# Surrogate-model predictions for materials that may not exist

We ran ML-r²SCAN on Y$_{3}$Mg$_{3}$Rh$_{2}$Pt (space group P$\bar{6}$2m, #189) and found that its elastic constant (C13) is 73 GPa.
We ran ML-r2SCAN+rVV10 on Ho$_{2}$Se$_{5}$ (space group Cmcm, #63) and found that its elastic constant (C13) is 41 GPa.
We ran ML-r2SCAN+rVV10 on Ag2ZnGeTe3S (space group Cm) and found that its elastic constant (C13) is 42 GPa.
When LaZrCRh (space group Amm2, #38) is calculated with ML-r²SCAN, the elastic constant (C13) is 83 GPa.
When Sr$_{8}$TaSb$_{3}$O$_{18}$ (space group P6$_{3}$/m, #176) is calculated with ML-r²SCAN, the elastic constant (C13) is 59 GPa.
When Zr2Ti2V2CrMo3 (space group Pm) is calculated with ML-r²SCAN, the elastic constant (C13) is 99 GPa.
We ran ML-r²SCAN on CaMg2Zn2Ga4Au (space group Cmm2) and found that its elastic constant (C13) is 47 GPa.
We ran ML-r²SCAN on ScPt$_{5}$ (space group P6/mmm, #191) and found that its elastic constant (C13) is 154 GPa.
When PdIr$_{2}$SiB (space group I4mm, #107) is calculated with ML-r²SCAN, the elastic constant (C13) is 173 GPa.
We ran ML-r2SCAN+rVV10 on Al(SH)S (space group Cmc21) and found that its elastic constant (C13) is 14 GPa.
We ran ML-r2SCAN+U and HSE06 on Ba3Sb3(BiO6)(AsO4)2 (space group P321) and found that its elastic constant (C13) is 39 GPa.
When Zr$_{3}$Ru$_{2}$Ge$_{3}$ (space group Cmcm, #63) is calculated with ML-r²SCAN, the elastic constant (C13) is 105 GPa.